crystal	space group	method	remark	result
TiRh6Mo5	Cmmm	ML-r2SCAN	-	avg. Im ε_inter for λ from 800 to 2500 nm 45.0
Cu3NbSe2Te2	Cmm2	ML-r2SCAN	-	maximum longitudinal piezoelectric stress coefficient 0.16 C/m²
kumtyubeite (Ca5Si2O8F2)	-	ML-r2SCAN	-	birefringence magnitude 0.012
Sc3Zn11Ga3GePt6	Amm2	ML-r2SCAN	-	reflectance at 650 nm 59.1 %
Ca2Pd2In	R-3m	ML-r²SCAN+rVV10	-	unscreened intraband plasma energy 4.95 eV
trirhenium nonabromide	R-3m	ML-r²SCAN+rVV10	-	vibrational free energy at 298 K -40 meV atom⁻¹
NiAlGaO4	Imma	ML-r²SCAN+U	-	predicted aV (lowest direct gap) -5.49 eV
ZnCaSn2	P4/mmm	ML-r2SCAN	-	ρλ product along the best axis 9.8 ×10⁻¹⁶ Ω m²
zinc indate	Pnma	ML-r2SCAN	-	ρ_calc 6.52 g/cm³
LaGa2 in contact with InAlP2(001)	-	ML-r²SCAN with HSE06 band edges	this method failed a lab check	p-type SBH 1.42 eV
C15H12FN3O	P-1	ML-r²SCAN+rVV10	-	formation energy with SOC -0.13 eV per atom
SbGaSe3	P21/m	ML-r²SCAN+rVV10	-	C12 20 GPa
Mg3Al4Sn2	P-62m	ML-r2SCAN	-	reflectance at 633 nm 73.4 %
K6Tl2H3Se3I9	P21/m	ML-r²SCAN+rVV10 shifted to the HSE06 gap	-	photon energy hν at the 1 per micron onset of direct absorption 2.44 eV
BaLa2Ni9	P63/mmc	ML-r2SCAN	-	longitudinal speed of sound 4.43 km s⁻¹
Ba2Sb4GeS10	P42/mbc	ML-r²SCAN+rVV10 shifted to the HSE06 gap	-	optical anisotropy Δn (589 nm) 0.163
IrPtGe4	Pm-3m	ML-r2SCAN	-	ε″ (interband, 3 eV) 15.2
HgPtF6	P-31c	ML-r²SCAN shifted to the HSE06 gap	-	Abbe's number 26.3
non-crystalline indium lead oxide (Pb/(In+Pb) = 0.08)	-	ML-r²SCAN with HSE06's shift	a learned potential made the glass; this method failed a lab check	index of refraction at 633 nm 2.191
BaGe6Sb4	P-6m2	ML-r2SCAN	-	hyperbolic bandwidth 0.000 eV
Y5ZrIr6	Immm	ML-r2SCAN	-	avg. Im ε_inter for λ from 800 to 2500 nm 42.7
AgBiSnS4	Imma	ML-r²SCAN+rVV10	-	bulk modulus of elasticity 62 GPa
Mn4Mo7Ge6	Im-3m	ML-r2SCAN	-	average sound speed v_avg 3.68 km s⁻¹
Tl3PO3S	R3c	ML-r2SCAN	-	in-plane electron effective mass m*ab 0.81 m_0